## hexagonal AlTa$_2$Zr$_4$N$_6$ (No. 194)
ML-r2SCAN, quasi-harmonic to first order results
direction-averaged linear expansion coefficient α$_L$(300 K) computed with the r2SCAN functional: 6 ppm/K

## cubic La$_2$ZnS$_4$ (No. 227)
ML-r2SCAN, quasi-harmonic to first order results
direction-averaged linear expansion coefficient α$_L$(300 K) computed with the r2SCAN functional: 9 ppm/K

## Ca3La3Pt4 (R-3)
ML-r2SCAN+rVV10, quasi-harmonic to first order results
direction-averaged linear expansion coefficient α$_L$(300 K) computed with the r2SCAN functional: 12 ppm/K

## orthorhombic Y$_2$Sr$_3$P$_4$ (No. 63)
ML-r2SCAN+rVV10 results
orientation-averaged linear expansion coefficient α(300 K): 12 ppm/K

## monoclinic Tl$_4$O$_4$C (No. 4)
ML-r2SCAN, quasi-harmonic to first order results
direction-averaged linear expansion coefficient α$_L$(300 K) computed with the r2SCAN functional: 21 ppm/K

## Al3GaSb4 (C2/c)
ML-r2SCAN+rVV10 results
orientation-averaged linear expansion coefficient α(300 K): 5 ppm/K

## orthorhombic vanadyl phosphate (VO(PO$_4$)) (No. 62)
ML-r2SCAN results
orientation-averaged linear expansion coefficient α(300 K): 9 ppm/K

## Cu2SiS3 (Cmc21)
ML-r2SCAN results
orientation-averaged linear expansion coefficient α(300 K): 11 ppm/K

## Lu2Mg4O9 (P-3c1)
ML-r2SCAN, quasi-harmonic to first order results
direction-averaged linear expansion coefficient α$_L$(300 K) computed with the r2SCAN functional: 8 ppm/K

## monoclinic yttrium oxytungstate (Y$_2$WO$_6$) (No. 13)
ML-r2SCAN, quasi-harmonic to first order results
direction-averaged linear expansion coefficient α$_L$(300 K) computed with the r2SCAN functional: 7 ppm/K

## monoclinic strontium orthosilicate (Sr$_2$SiO$_4$) (No. 10)
ML-r2SCAN results
orientation-averaged linear expansion coefficient α(300 K): 12 ppm/K

## orthorhombic BaNa$_3$As$_2$ (No. 71)
ML-r2SCAN+rVV10, quasi-harmonic to first order results
direction-averaged linear expansion coefficient α$_L$(300 K) computed with the r2SCAN functional: 24 ppm/K

## monoclinic NbTa$_2$NaO$_8$ (No. 14)
ML-r2SCAN, quasi-harmonic to first order results
direction-averaged linear expansion coefficient α$_L$(300 K) computed with the r2SCAN functional: 7 ppm/K

## orthorhombic Ra$_2$Sb$_2$O$_7$ (No. 46)
ML-r2SCAN, quasi-harmonic to first order results
direction-averaged linear expansion coefficient α$_L$(300 K) computed with the r2SCAN functional: 8 ppm/K

## cubic Ru$_2$Ac$_2$O$_7$ (No. 227)
ML-r2SCAN results
orientation-averaged linear expansion coefficient α(300 K): 8 ppm/K

## hexagonal lithium sodium carbonate (NaLiCO$_3$) (No. 174)
ML-r2SCAN results
orientation-averaged linear expansion coefficient α(300 K): 24 ppm/K

## Na2Ca3PuO6 (C2/m)
ML-r2SCAN+U results
orientation-averaged linear expansion coefficient α(300 K): 15 ppm/K

## BiAl2Li6K2F20 (P-1, #2)
ML-r2SCAN results
orientation-averaged linear expansion coefficient α(300 K): 26 ppm/K

## hexagonal Ni$_3$Nb$_2$Ge (No. 194)
ML-r2SCAN, quasi-harmonic to first order results
direction-averaged linear expansion coefficient α$_L$(300 K) computed with the r2SCAN functional: 9 ppm/K

## triclinic C$_8$H$_{10}$KNO$_6$S (No. 2)
ML-r2SCAN, quasi-harmonic to first order results
direction-averaged linear expansion coefficient α$_L$(300 K) computed with the r2SCAN functional: 23 ppm/K

## orthorhombic SnZn$_5$Nd$_2$ (No. 63)
ML-r2SCAN, quasi-harmonic to first order results
direction-averaged linear expansion coefficient α$_L$(300 K) computed with the r2SCAN functional: 16 ppm/K

## cubic SnBa$_2$ (No. 225)
ML-r2SCAN results
orientation-averaged linear expansion coefficient α(300 K): 14 ppm/K

## rhombohedral Co$_{12}$GdB$_6$ (No. 166)
ML-r2SCAN results
orientation-averaged linear expansion coefficient α(300 K): 9 ppm/K

## tetragonal Pt$_2$TiSc (No. 85)
ML-r2SCAN, quasi-harmonic to first order results
direction-averaged linear expansion coefficient α$_L$(300 K) computed with the r2SCAN functional: 10 ppm/K

## trigonal Ag$_2$V$_8$Mg$_9$La$_{12}$ (No. 164)
ML-r2SCAN, quasi-harmonic to first order results
direction-averaged linear expansion coefficient α$_L$(300 K) computed with the r2SCAN functional: 14 ppm/K

## cubic AlLu$_3$N (No. 221)
ML-r2SCAN, quasi-harmonic to first order results
direction-averaged linear expansion coefficient α$_L$(300 K) computed with the r2SCAN functional: 8 ppm/K

## cubic strontium ferrate(IV) (SrFeO$_3$) (No. 221)
ML-r2SCAN results
orientation-averaged linear expansion coefficient α(300 K): 15 ppm/K

## orthorhombic Al$_7$Yb$_8$Si$_7$Ge$_2$ (No. 24)
ML-r2SCAN results
orientation-averaged linear expansion coefficient α(300 K): 12 ppm/K

## CaAu6Sb2 (F222)
ML-r2SCAN, quasi-harmonic to first order results
direction-averaged linear expansion coefficient α$_L$(300 K) computed with the r2SCAN functional: 19 ppm/K

## tetragonal TiSiAs (No. 129)
ML-r2SCAN, quasi-harmonic to first order results
direction-averaged linear expansion coefficient α$_L$(300 K) computed with the r2SCAN functional: 10 ppm/K

## tetragonal ZnAuZrSc (No. 99)
ML-r2SCAN, quasi-harmonic to first order results
direction-averaged linear expansion coefficient α$_L$(300 K) computed with the r2SCAN functional: 12 ppm/K

## Sr6Mn4Ga11Si6Ni3 (Cmcm)
ML-r2SCAN, quasi-harmonic to first order results
direction-averaged linear expansion coefficient α$_L$(300 K) computed with the r2SCAN functional: 15 ppm/K